# Output of a DFT surrogate for possibly hypothetical materials (not simulated directly)

Crystal & Symmetry & System & Theory & Remark & Result \\
\hline
GeSe & Pnma & neutral Se vacancy, Se-rich & ML-r2SCAN+rVV10 & - & formation energy 2.37 eV \\
Mn2VS3 & R-3m & - & ML-r2SCAN+rVV10 & - & mean electron effective mass 1.69 m_e \\
LaYAl2Cr8 & F-43m & - & ML-DFT-r2SCAN & - & formation energy 0.09 eV/atom \\
TaAg3S2Se2 & Cmm2 & - & ML-r2SCAN+rVV10 & - & mean electron effective mass 0.92 m_e \\
Sc4Mg3O9 & R3 & at 300 K & ML-DFT-r2SCAN & - & isotopically pure lattice thermal conductivity 8.9 W/(m K) \\
HfTe5 & Cmcm & - & ML-DFT-HSE06 & - & predicted band gap 0.00 eV \\
a-Hf–Sc–Y–O (29.9 at.% Hf, 2.4 at.% Sc, 1.7 at.% Y and 66 at.% O) & - & - & ML-r2SCAN+rVV10 & a learned potential made the glass & Young's modulus 149 GPa \\
tetragonal ZrSiO4(100) covered by cubic LiZn(111) & - & - & ML-r2SCAN+rVV10 with HSE06 band edges & this method failed a lab check & electron barrier 1.28 eV \\
orthorhombic CaBr2(110) covered by monoclinic CuAl(11-2) & - & - & ML-r2SCAN+rVV10 with HSE06 band edges & this method failed a lab check & electron barrier 2.32 eV \\
orthorhombic Rb2ZnCl4(001) covered by cubic CdTe(110) & - & - & ML-r2SCAN+rVV10 with HSE06 band edges & - & valence offset (film less substrate) 2.56 eV \\
C4H9NO3 & P212121 & - & ML-DD-r2SCANH with spin-orbit coupling & - & predicted band gap 9.39 eV \\
tetragonal HfSiS(001)/hexagonal Cd(0001) & - & - & ML-r2SCAN+rVV10 & this method failed a lab check & work of separation 0.57 J/m² \\
Cr3Ga on Si(111) & - & - & ML-DFT-r2SCAN & - & interface energy 0.95 J/m² \\
Ni3Co in contact with HfO2, interfacial oxygen 4.5 nm⁻² & - & - & ML-DFT-r2SCAN & a learned potential made the glass & unrelaxed work of separation 2.62 J/m² \\
Sb4Te3O3 & Cm & - & ML-r2SCAN+rVV10 & without LO-TO splitting & highest zone-center phonon frequency 529 cm-1 \\
GaCoGe2 & P2/c & - & ML-DFT-r2SCAN & - & bulk modulus 108 GPa \\
Cs2Sn(SeO3)2 & P212121 & - & ML-DFT-r2SCAN & - & mean electron effective mass 2.15 m_e \\
Ta2Ni on GaN(10-10) & - & - & ML-DFT-r2SCAN & - & interface energy 1.17 J/m² \\
interface of GaAsSb (Sb content 68.75%) with MgSSe (Se content 87.5%) on InP(110) & - & - & ML-HSE06 + spin-orbit coupling & this method failed a lab check & electron barrier from the first layer into the second 0.31 eV \\
SrAgSeF & P4/nmm & - & ML-DFT-r2SCAN & without LO-TO splitting & highest zone-center phonon frequency 286 cm-1 \\
ordered HfSe1.5S0.5 & Pmn21 & - & ML-r2SCAN+rVV10 & - & hole mass 0.51 m_e \\
amorphous La47Sr40Te13 oxide & - & - & ML-DFT-r2SCAN & a learned potential made the glass & formation energy -2.93 eV/atom \\
a-Al–Si–Y–O (32 at.% Al, 5.1 at.% Si, 1.9 at.% Y and 61 at.% O) & - & - & ML-DFT-HSE06 & a learned potential made the glass & predicted gap with tail states 5.36 eV \\
NiBiSbO6 & P42nm & - & ML-r2SCAN+U & - & formation energy -1.32 eV/atom \\